# Machine-learning estimates for known or invented materials

ML-HSE06 + spin-orbit coupling run on gallium arsenide/In₀.₃₁₂₅Al₀.₆₈₇₅As heterojunction (substrate: InP(001)) (remark: this method failed a lab check) finished: valence band offset of GaAs with respect to In₀.₃₁₂₅Al₀.₆₈₇₅As = 0.48 eV
ML-HSE06 + spin-orbit coupling run on Al₀.₇₅Ga₀.₂₅N/In₀.₁₂₅Ga₀.₈₇₅N heterojunction (substrate: GaN(0001)) (remark: this method failed a lab check) finished: valence band offset of Al₀.₇₅Ga₀.₂₅N with respect to In₀.₁₂₅Ga₀.₈₇₅N = -0.59 eV